ML estimates for real and hypothetical materials.

non-crystalline 58SiO$_{2}$-28ZrO$_{2}$-10TiO$_{2}$-4GeO$_{2}$ (mol%) by ML-DFT (r2SCAN) (remark: a learned potential made the glass) → static dielectric constant 7.9
amorphous Zr80Nb20 by ML-DFT (r2SCAN) (remark: a learned potential made the glass) → density 6.84 g/cm³
amorphous As10Sn13Se77 by ML-r2SCAN+rVV10 (remark: a learned potential made the glass) → density 4.55 g/cm³
Ba$_{3}$Sn$_{2}$C$_{2}$ (P2$_{1}$/m, monoclinic) by ML-DFT (r2SCAN) → phonon-limited resistivity at 300 K 63 μΩ cm
C$_{6}$H$_{10}$AuCl (P4$_{1}$, tetragonal) by ML-r2SCAN+rVV10 → hole mass 4.0 m_e
α-GaGeTe (0001) with a hexagonal AlN (10$\bar{1}$0) overlayer by ML-r2SCAN+rVV10 with HSE06 band edges → valence offset (film less substrate) -1.85 eV
RbAg$_{2}$VTeS$_{3}$ (Pna2$_{1}$, orthorhombic) by ML-r2SCAN+rVV10 → shear modulus 8.1 GPa
Ru2WO6 (P21/c) by ML-DFT (r2SCAN) → shear modulus 105 GPa
CrSnBO5 (Pnma) by ML-r2SCAN+U → formation energy -2.26 eV/atom
amorphous In57Sn25Ga11Zn7 oxide by ML-r2SCAN+rVV10 (remark: a learned potential made the glass) → density 6.60 g/cm³
amorphous Si60Al22Ge18 oxide by ML-DFT (r2SCAN) (remark: a learned potential made the glass) → static dielectric constant 4.71
TaZn$_{2}$Ga (P4$_{2}$/mmc, tetragonal) by ML-DFT (r2SCAN) → estimated band gap 0.00 eV
Bi3GaSe6 (Cmc21), (131) surface by ML-DFT (r2SCAN) → surface energy 0.26 J/m2
hexagonal WN (10$\bar{1}$0)/rhombohedral KYS$_{2}$ (10$\bar{1}$4) by ML-r2SCAN+rVV10 (remark: this method failed a lab check) → work of separation 0.70 J/m²
PtO (001) [P4/nmm] with an orthorhombic Sr$_{2}$In$_{2}$O$_{5}$ (100) overlayer by ML-r2SCAN+rVV10 with HSE06 band edges → valence offset (film less substrate) -0.11 eV
NaLi$_{6}$Mn$_{4}$O$_{6}$F$_{6}$ (C2, monoclinic), (10$\bar{1}$)-oriented surface by ML-r2SCAN+U+rVV10 → ionization energy 4.68 eV
cubic SrTiO$_{3}$ (110) with a hexagonal BN (0001) overlayer by ML-r2SCAN+rVV10 with HSE06 band edges → valence offset (film less substrate) 0.79 eV
interface of Al$_{0.9375}$Ga$_{0.0625}$Sb with In$_{0.1875}$Al$_{0.3125}$Ga$_{0.5}$Sb, (001) orientation, at the in-plane lattice constant of InAs by ML-HSE06 + SOC (remark: this method failed a lab check) → electron barrier from the first layer into the second -0.14 eV
interface of GaAs$_{0.5}$P$_{0.5}$ with Ga, (110) orientation, at the in-plane lattice constant of GaAs by ML-HSE06 + SOC (remark: this method failed a lab check) → electron barrier from the first layer into the second -0.16 eV
TbLaAg$_{2}$Se$_{4}$ (Cmm2, orthorhombic), terbium vacancy defect, optimal growth conditions for forming the defect by ML-r2SCAN with HSE06 band edges (remark: further charges may be stable) → formation energy with Fermi level in mid gap 0.36 eV
La$_{3}$Pt$_{8}$Ga$_{3}$ (C2/m, monoclinic) by ML-r2SCAN+rVV10 → formation energy -1.04 eV/atom
Cu3Au(111) on Mo2N(100) (anti-anatase structure) by ML-r2SCAN+rVV10 (remark: this method failed a lab check) → work of separation 2.90 J/m²
PbZr0.75Ge0.25O3/La0.5Y0.5LuO3 interface on BiAl0.75Sc0.25O3(001) by an ML model of a dielectric-dependent hybrid + SOC (remark: this method failed a lab check) → hole barrier from the first layer into the second 0.19 eV
non-crystalline Ge$_{42}$Fe$_{14}$Te$_{25}$S$_{19}$ by ML-r2SCAN+rVV10 (remark: a learned potential made the glass) → Young's modulus 38.4 GPa
Lu$_{2}$ZnTe$_{4}$ (Pnma, orthorhombic) by ML-DFT (r2SCAN) (remark: without LO-TO splitting) → highest zone-center phonon frequency 187 cm-1
SrScInSe$_{4}$ (Imma, orthorhombic) by ML-DFT (r2SCAN) → electronic permittivity by r2SCAN 6.82
orthorhombic LaRh (010)/tetragonal FeF$_{2}$ (110) by ML-r2SCAN+rVV10 (remark: this method failed a lab check) → work of separation 1.51 J/m²
SrMg$_{2}$N$_{2}$ (P$\bar{3}$m1, trigonal), interstitial magnesium by ML-DD-RSH-CAM (remark: further charges may be stable) → transition level above valence band (+1/0) 3.39 eV
Mg$_{4}$ThN$_{4}$ (P$\bar{1}$, triclinic) by ML-HSE06, on the structure from r2SCAN → electronic permittivity in HSE06 5.64
Sr$_{2}$TaVO$_{6}$ (P2$_{1}$/c, monoclinic) by ML-r2SCAN+U and HSE06 → static dielectric constant 25.7
W$_{3}$Se$_{4}$S$_{2}$Cl$_{6}$ (P$\bar{4}$m2, tetragonal), tungsten vacancy defect by ML-hybrid DFT (HSE06) (remark: further charges may be stable) → transition level above valence band (0/-1) 1.02 eV
Li2AgScCl6 (P21) by ML-r2SCAN+rVV10 → mean electron effective mass 6.1 m_e